K₃Zn₄InF₁₂ (Im3̄m) by ML-r2SCAN+rVV10 -> mh* 1.47 mₑ
(0001)-oriented RuC₂ surface (P6₃/mmc) by ML-r2SCAN meta-GGA -> surface energy 2.51 J m-2
a-B₂O₃-HfO₂ (molar ratio 83.5:16.5) by ML-r2SCAN with HSE06's shift (remark: a learned potential made the glass; this method failed a lab check) -> predicted E_Tauc 6.95 eV
LiZnScTeO₆ (P1) by ML-r2SCAN meta-GGA -> shear modulus μ 59 GPa
LaSc(BO₃)₂ (P1̄), V_La[0] center, La-rich conditions by ML-r2SCAN meta-GGA -> energy of formation 14.80 eV
a-Al₀.₅₈Y₀.₄₂O₀.₈₃N₀.₄₅ by ML-r2SCAN+rVV10 (remark: a learned potential made the glass) -> Young modulus 135 GPa
IrTl/a-SiO₂ interface by ML-r2SCAN meta-GGA (remark: a learned potential made the glass; this method failed a lab check) -> EWF 3.77 eV
InO(ClO₄) (C2/c), (001) surface by ML-r2SCAN+U+rVV10 -> surface energy 0.28 J m-2
Fd-3m LuIr2(111) on F-43m SiC(100) by ML-r2SCAN+rVV10 with HSE06 band edges (remark: this method failed a lab check) -> n-SBH 0.60 eV
BiGaO3/LaAlO3 on SrZr0.75Ti0.25O3(001) by an ML model of a dielectric-dependent hybrid + spin-orbit coupling (remark: this method failed a lab check) -> conduction band offset ΔEc (positive if lower in BiGaO₃) 1.42 eV
film of Ta₂Co on AlGaAs₂(001) by ML-r2SCAN meta-GGA -> interfacial energy 0.94 J m-2
(010)-oriented Ag₂CdGeS₄ surface (Pc), from the bulk band edges by ML-r2SCAN+rVV10 -> ionization energy 6.09 eV